Estimated by a model fitted to DFT

At the estimated HSE06 level, the Li(i)–Ta(Hf) center in monoclinic HfO2 [P21/c, No. 14] shows a binding energy Eb for (Ta(Hf)–Li(i))^× formed from Ta(Hf)′ + Li(i)^• (energy cost of separating the pair) of 0.57 eV.
At the estimated HSE06 level, the N(i)–Al(Ga) center in zinc blende GaP [F-43m, No. 216] shows a binding energy Eb for (Al(Ga)–N(i))′ formed from Al(Ga)^× + N(i)′ (energy cost of separating the pair) of 0.39 eV.